Predictions of a model fitted to DFT for real and hypothetical materials (not simulated directly)

When a neutral O vacancy in Ba3Ga2O6 (I4/mmm) (O-rich) is calculated with ML-r2SCAN+rVV10, the defect formation energy is 4.19 eV. When a neutral Zn-site vacancy (V_Zn) in magnesium zinc beryllium oxide MgZnBeO3 (P1, no. 1) (Zn-rich) is calculated with ML-r2SCAN, the defect formation energy is 6.36 eV. When a neutral Sn-site vacancy (V_Sn) in SnCuLaSeS2 (P3m1, no. 156) (Sn-rich) is calculated with ML-r2SCAN, the defect formation energy is 1.25 eV. When a neutral Co-site vacancy (V_Co) in SiCo (I-4, no. 82) (Co-rich) is calculated with ML-r2SCAN, the defect formation energy is 1.40 eV. We ran ML-r2SCAN on a neutral O vacancy in Sn5O(AsO4)6 (R-3) (O-rich) and found that its defect formation energy is 2.13 eV. When a neutral S vacancy in Ca3Ga2P2S2 (R-3m) (S-rich) is calculated with ML-r2SCANh, the defect formation energy is 5.46 eV. We ran ML-r2SCAN on a neutral Mn-site vacancy (V_Mn) in Pd6Mn5 intermetallic (R-3c, no. 167) (Mn-rich) and found that its defect formation energy is 1.84 eV. When a neutral Ru-site vacancy (V_Ru) in Y3Fe2Ru4 intermetallic (P-1, no. 2) (Ru-rich) is calculated with ML-r2SCAN, the defect formation energy is 1.78 eV. We ran ML-r2SCAN+rVV10 on a neutral Mg-site vacancy (V_Mg) in Bi2Mg3Se11S (R-3m, no. 166) (Mg-rich) and found that its defect formation energy is 4.68 eV. When a neutral Te vacancy in RhSiTe (Pbca) (Te-rich) is calculated with ML-r2SCAN+rVV10, the defect formation energy is 3.50 eV. We ran ML-r2SCAN+rVV10 on a neutral Mg-site vacancy (V_Mg) in Mg5CrCu5 intermetallic (C2/m, no. 12) (Mg-rich) and found that its defect formation energy is 1.20 eV. When a neutral Se vacancy in Fe2NbSe3 (P21/m) (Se-rich) is calculated with ML-r2SCAN+rVV10, the defect formation energy is 2.94 eV. When a neutral O-site vacancy (V_O) in Ca5CdLi6P5SbO24 (P1, no. 1) (O-rich) is calculated with ML-PBEsol, the defect formation energy is 2.66 eV. We ran ML-r2SCAN on a neutral Al-site vacancy (V_Al) in Hf2Al intermetallic (I4/mmm, no. 139) (Al-rich) and found that its defect formation energy is 2.49 eV. We ran ML-r2SCAN on a neutral Zr-site vacancy (V_Zr) in zirconium nickel platinum carbide Zr2NiPtC (P4/mbm, no. 127) (Zr-rich) and found that its defect formation energy is 4.02 eV. When a neutral In vacancy in InZr3F15 (R-3c) (In-rich) is calculated with ML-r2SCAN, the defect formation energy is 13.94 eV.